Task: estimate the ML-r2SCAN+rVV10 result for MnFe3Se4 in #115.
Answer: ΔH_f -0.5 eV atom⁻¹

Task: estimate the ML-r2SCAN+rVV10 result for ZnC2O2N2H10F2 in #2.
Answer: shear modulus μ 10 GPa

Task: estimate the ML-HSE06 on a learned potential's paths result for Dy migration by the vacancy mechanism in DyNbO4 in P2/c (charge: 3, path: the easiest).
Answer: barrier height for migration 2.7 eV

Q: What does ML-HSE06 with spin–orbit coupling give for the Ga0.875Al0.125As/GaSb0.3125P0.6875 heterojunction, pseudomorphic on AlAs(001) (remark: this method failed a lab check)?
A: The VBM of the first layer relative to the second layer is -0.2 eV.

Task: estimate the ML-DFT-r2SCAN result for a dilute Au dopant in A15 tungsten.
Answer: heat of solution ΔH_sol from the pure element 1.4 eV

Task: estimate the ML model of a learned potential result for a-Si-Ta-Y-O (cation ratio Si:Ta:Y = 56:33:11).
Answer: ρ_mass 4.2 g/cc

Task: estimate the ML-DFT-r2SCAN result for Be2CoH5 in #79.
Answer: bulk modulus K 66 GPa

Q: What does ML-r2SCAN+rVV10 give for cubic TbMg (100) deposited on cubic KTaO3 (100) (remark: this method failed a lab check)?
A: The work of separation (WoS) is 1.4 J/m2.

Q: What does ML-r2SCAN with HSE06 band edges give for a N monovacancy in Li6NI3 in #73 (at the defect's most favorable μ limit) (remark: further charges may be stable)?
A: The E_form (E_F at midgap) is 0.6 eV.

Task: estimate the ML-r2SCAN+U+rVV10 result for NpK2RbCl6 in #14 (remark: without LO-TO splitting).
Answer: highest optical phonon frequency at Γ 245 cm-1

Task: estimate the ML-DFT-r2SCAN result for a neutral P monovacancy in ZnSiAsP in #24 (P-rich regime).
Answer: defect formation enthalpy ΔH_f 3.2 eV

Q: What does ML-r2SCAN+rVV10 give for Mo3MnCa3CsO16 in #81?
A: The ΔH_f is -2.5 eV atom⁻¹.